Estimated by a model fitted to DFT

Within ML-estimated HSE06, F at an O site next to a N interstitial in α-Al2O3 (remark: shallow levels aren't counted) is found to have a (+3/+2) level measured from the valence band maximum of 1.09 eV. The interstitial Co atom carrying total charge +1 in SiC (3C) was studied in ML-predicted r2SCAN, where its hopping barrier for long-range diffusion equals 2.76 eV. The Si-on-O substitution immediately neighbouring Ni at an interstitial site in beta-Ga2O3 was studied in surrogate HSE06, where its binding energy in the neutral charge state equals 1.43 eV. Within ML-predicted r2SCAN, Al migration by the vacancy mechanism in ZrO2 (P42/nmc) (tetragonal, on Zr's site, paired with a vacancy of Zr, charge -5) is found to have an energy barrier for diffusion (excluding formation) of 2.57 eV. Within surrogate HSE06, an extra, interstitial Co atom beside W substituting for Hf in monoclinic HfO2 is found to have a complex binding energy with E_F at mid-gap of 0.1 eV. Within ML-estimated HSE06, Ge on Si's site next to Y on Si's site in α-quartz SiO2 (P3221) is found to have a binding energy (positive if they attract) (Ge_Si(0) + Y_Si(+1) → Ge_Si–Y_Si(+1)) of 0.28 eV. Within surrogate HSE06, the first-neighbour pair formed by Sr at a site normally held by Al and a single N atom replacing Al in w-AlN is found to have a binding energy (positive if they attract) (N_Al(-1) + Sr_Al(-1) → N_Al–Sr_Al(-2)) of 0.79 eV. Within surrogate HSE06, a single P atom replacing S immediately neighbouring a single Ag atom replacing Zn in cubic ZnS (remark: shallow levels aren't counted) is found to have a transition level above valence band (0/-1) of 1.13 eV. Within ML-HSE06, beryllium at a gallium site paired with a nitrogen atom at an interstitial site in wurtzite GaN (remark: shallow levels aren't counted) is found to have a (+1/0) level measured from the valence band maximum of 1.03 eV. Within ML-estimated HSE06, Fe in place of one Hf atom paired with a Mn atom occupying a Zr site in Hf0.5Zr0.5O2 in hafnia's polar orthorhombic form, with Hf and Zr in alternate (001) planes (remark: shallow levels aren't counted) is found to have a ε(-2/-3) referenced to the valence band edge of 2.89 eV. Within estimated HSE06, the first-neighbour pair formed by Sn occupying one Ga site and an interstitial Mn atom in In0.5Ga0.5As, with In and Ga in alternate (001) planes (the real alloy is mostly random) (remark: shallow levels aren't counted) is found to have a transition level above valence band (+2/+1) of 0.21 eV. Substitutional Sc on the Mg sublattice beside substitutional Ba on the Mg sublattice in rock-salt MgO was studied in surrogate HSE06 (remark: shallow levels aren't counted), where its energy of the +2/+1 transition above the valence band top equals 0.26 eV. Vacancy-assisted Te on Ag sites (with V_Ag) in Ag (Fm-3m) (fcc) was studied in surrogate r2SCAN, where its diffusion barrier equals 0.6 eV. Within estimated HSE06, substitutional Lu on the Ga site paired with an interstitial F atom at nearest-neighbour distance in InGaZnO4 (P2/m) (an ordered alloy) is found to have a binding energy (Fermi level at mid-gap) of 0.64 eV. Within ML-HSE06, the 1NN complex of F occupying one As site with Ga substituting for Al in zinc-blende AlAs (remark: shallow levels aren't counted) is found to have a 0/-2 level relative to the VBM of 1.89 eV. Within ML-estimated HSE06, a nearest-neighbor pair of interstitial sodium and yttrium replacing a titanium atom in anatase TiO2 (I41/amd) (remark: shallow levels aren't counted) is found to have a transition level for +2/+1 relative to the VBM of 0.85 eV. Within surrogate r2SCAN, the Fe interstitial [+1] in ZnTe (F-43m) (zinc-blende) is found to have a hopping barrier for long-range diffusion of 0.4 eV. Within estimated HSE06, the Al_Y-Se_O pair in cubic Y2O3 (Ia-3) is found to have a binding energy when E_F lies at the conduction band's bottom of 1.01 eV. A Fe atom at an interstitial site next to a H atom at an interstitial site in diamond cubic Si (Fd-3m) was studied in surrogate HSE06 (remark: shallow levels aren't counted), where its position of the +1/0 level above the VBM equals 0.05 eV. Within estimated HSE06, a nearest-neighbor pair of a H_i interstitial and hydrogen on the carbon site in diamond (C) is found to have a binding energy of the pair in charge state -1 of 2.35 eV. A defect pair of Be at an interstitial site and a substitutional vanadium impurity in Ge (germanium) was studied in ML-predicted HSE06, where its binding energy (positive if they attract) (between neutral defects) equals 1.27 eV. The La-on-Mo substitution and substitutional Ga on the Mo site on neighbouring sites in bulk 2H-MoS2 was studied in ML-predicted HSE06, where its binding energy at E_F = mid-gap equals 0.42 eV. Within ML-estimated HSE06, F at an interstitial site immediately neighbouring Sc substituting for Si in SiGe, ordered as zinc blende (the real alloy is random) is found to have a pair binding energy at total charge -2 of 0.08 eV. Within ML-predicted HSE06, the -2 state of S(i) in wurtzite BeO is found to have a migration enthalpy of 2.26 eV.